Approximate values from a learned model.

Calculations on the β-(In₀.₂₅Ga₀.₇₅)₂O₃/β-Al₀.₇₅In₀.₂₅GaO₃ interface, strained to β-AlGaO₃ (−201) with an ML model of a dielectric-dependent hybrid + spin-orbit coupling (remark: this method failed a lab check) yield a band offset VBM(β-In₀.₅Ga₁.₅O₃) − VBM(β-Al₀.₇₅In₀.₂₅GaO₃) of 0.29 eV. With an ML model of a dielectric-dependent hybrid + spin-orbit coupling, we obtain for the PbTiO₃/PbHf₀.₂₅Ti₀.₇₅O₃ interface, strained to BaHf₀.₂₅Sn₀.₇₅O₃ (001) (remark: this method failed a lab check) a band offset VBM(PbTiO₃) − VBM(PbHf₀.₂₅Ti₀.₇₅O₃) of 0.12 eV. Calculations on the BaHf₀.₇₅Ti₀.₂₅O₃/Sr₀.₅Pb₀.₅Zr₀.₂₅Sn₀.₇₅O₃ interface, strained to Ba₀.₅Pb₀.₅TiO₃ (001) with an ML model of a dielectric-dependent hybrid + spin-orbit coupling (remark: this method failed a lab check) yield a band offset VBM(BaHf₀.₇₅Ti₀.₂₅O₃) − VBM(Sr₀.₅Pb₀.₅Zr₀.₂₅Sn₀.₇₅O₃) of -0.77 eV. With an ML model of a dielectric-dependent hybrid + spin-orbit coupling, we obtain for the β-(Al₀.₃₇₅Ga₀.₆₂₅)₂O₃/β-(Al₀.₆₂₅Ga₀.₃₇₅)₂O₃ interface, strained to β-AlGaO₃ (−201) (remark: this method failed a lab check) a band offset VBM(β-Al₀.₇₅Ga₁.₂₅O₃) − VBM(β-Al₁.₂₅Ga₀.₇₅O₃) of 0.18 eV. Calculations on Ba0.5Ca0.5HfO3/BaZr0.75Ti0.25O3 on La0.5Y0.5ScO3(001) with an ML model of a dielectric-dependent hybrid + spin-orbit coupling (remark: this method failed a lab check) yield a band offset VBM(Ba₀.₅Ca₀.₅HfO₃) − VBM(BaZr₀.₇₅Ti₀.₂₅O₃) of -0.22 eV. With an ML model of a dielectric-dependent hybrid + spin-orbit coupling, we obtain for CaSnO3/NaNbO3 on Ba0.5Sr0.5TiO3(001) (remark: this method failed a lab check) a band offset VBM(CaSnO₃) − VBM(NaNbO₃) of -0.76 eV. Calculations on β-Al0.5Ga1.5O3/β-Al1.25Ga0.75O3 on β-Al0.75In0.25GaO3(001) with an ML model of a dielectric-dependent hybrid + spin-orbit coupling (remark: this method failed a lab check) yield a band offset VBM(β-Al₀.₅Ga₁.₅O₃) − VBM(β-Al₁.₂₅Ga₀.₇₅O₃) of 0.21 eV. With an ML model of a dielectric-dependent hybrid + spin-orbit coupling, we obtain for β-Ga2O3/β-Al0.5In0.5GaO3 on β-Al0.25Ga1.75O3(001) (remark: this method failed a lab check) a band offset VBM(β-Ga₂O₃) − VBM(β-Al₀.₅In₀.₅GaO₃) of -0.26 eV. Calculations on the Na₀.₅Ag₀.₅SbO₃/YScO₃ interface, strained to SmScO₃ (001) with an ML model of a dielectric-dependent hybrid + spin-orbit coupling (remark: this method failed a lab check) yield a band offset VBM(Na₀.₅Ag₀.₅SbO₃) − VBM(YScO₃) of 0.57 eV. Calculations on the K₀.₅Na₀.₅TaO₃/SrZr₀.₇₅Hf₀.₂₅O₃ interface, strained to KNbO₃ (001) with an ML model of a dielectric-dependent hybrid + spin-orbit coupling (remark: this method failed a lab check) yield a band offset VBM(K₀.₅Na₀.₅TaO₃) − VBM(SrZr₀.₇₅Hf₀.₂₅O₃) of 0.28 eV. Calculations on the La₀.₅Y₀.₅Sc₀.₂₅In₀.₇₅O₃/SrZrO₃ interface, strained to KTaO₃ (001) with an ML model of a dielectric-dependent hybrid + spin-orbit coupling (remark: this method failed a lab check) yield a band offset VBM(La₀.₅Y₀.₅Sc₀.₂₅In₀.₇₅O₃) − VBM(SrZrO₃) of 0.61 eV. Calculations on PbHf0.5Ge0.5O3/Sr0.5Ca0.5Zr0.75Ti0.25O3 on LSAT(001) with an ML model of a dielectric-dependent hybrid + spin-orbit coupling (remark: this method failed a lab check) yield a band offset VBM(PbHf₀.₅Ge₀.₅O₃) − VBM(Sr₀.₅Ca₀.₅Zr₀.₇₅Ti₀.₂₅O₃) of 1.16 eV. With an ML model of a dielectric-dependent hybrid + spin-orbit coupling, we obtain for BaZrO3/Ba0.5Ca0.5HfO3 on Ba0.5Sr0.5Hf0.75Ti0.25O3(001) (remark: this method failed a lab check) a band offset VBM(BaZrO₃) − VBM(Ba₀.₅Ca₀.₅HfO₃) of 0.12 eV. Calculations on PbZr0.5Hf0.5O3/BiScO3 on LaInO3(001) with an ML model of a dielectric-dependent hybrid + spin-orbit coupling (remark: this method failed a lab check) yield a band offset VBM(PbZr₀.₅Hf₀.₅O₃) − VBM(BiScO₃) of 0.13 eV. With an ML model of a dielectric-dependent hybrid + spin-orbit coupling, we obtain for the β-Al₀.₂₅In₀.₅Ga₁.₂₅O₃/β-Al₁.₂₅In₀.₅Ga₀.₂₅O₃ interface, strained to β-Al₀.₂₅Ga₁.₇₅O₃ (−201) (remark: this method failed a lab check) a band offset VBM(β-Al₀.₂₅In₀.₅Ga₁.₂₅O₃) − VBM(β-Al₁.₂₅In₀.₅Ga₀.₂₅O₃) of 0.28 eV. Calculations on Ba0.5Pb0.5HfO3/Ba0.5Pb0.5Sn0.5Ti0.5O3 on BaSnO3(001) with an ML model of a dielectric-dependent hybrid + spin-orbit coupling (remark: this method failed a lab check) yield a band offset VBM(Ba₀.₅Pb₀.₅HfO₃) − VBM(Ba₀.₅Pb₀.₅Sn₀.₅Ti₀.₅O₃) of 0.21 eV.